## Mg-Fe-Ni-Pt compound MgFe6Ni3Pt3 (#123)
ML-r²SCAN results
Poisson's ratio: 0.334

## NNiTaO6 (P42nm)
ML-r2SCAN+U and HSE06 results
magnitude of the hydrostatic piezoelectric coefficient dh: 1.43 pC/N

## Rh7PdZn6Te (rhodium palladium zinc telluride) (#156)
ML-r²SCAN results
cohesive energy Ec including the spin-orbit interaction: 3.78 eV per atom

## ScCo2Ge3 (scandium cobalt germanide) (#139)
ML-r²SCAN results
R(450 nm): 47.3 %

## Sr3SnH2 (Cmcm)
ML-r2SCAN+rVV10 results
E_form (SOC): -0.68 eV per atom

## Rb2ZnZrSeS3 (#8)
ML-r²SCAN results
Poisson's ratio: 0.267

## amorphous Ni7Sn93
ML-r2SCAN+rVV10 results
remark: a learned potential made the glass
mean coordination: 5.0

## URu2Ni (P4/mmm)
ML-r²SCAN results
total magnetic moment per atom: 0.004 μB/atom

## Pt4B (platinum boride) (#74)
ML-r²SCAN results
stiffness matrix element C11: 300 GPa

## CaCu8Sb4 (calcium copper antimonide) (#87)
ML-r²SCAN results
cohesive energy Ec including the spin-orbit interaction: 3.40 eV per atom

## MnNb2O6 (Pbcn)
ML-r2SCAN+U and HSE06 results
highest polar LO phonon frequency: 873 cm-1

## Ca4O4Se2S (#31)
ML-r²SCAN results
αe: 26.0 Å³ per formula unit

## Mg-Ta-Mn-Rh compound MgTa2Mn6Rh7 (#123)
ML-r²SCAN results
K: 175 GPa

## YNiAlGe2 (yttrium nickel aluminum germanide) (#65)
ML-r²SCAN results
imaginary part of the interband dielectric function at 0.5 eV: 42.4

## Sc3GeC (#62)
ML-r²SCAN results
N(EF): 0.506 per eV per atom

## Hf-Co-Cu compound Hf3Co2Cu (#123)
ML-r²SCAN results
Fermi-surface rms average of vF: 4.09 ×10⁵ m/s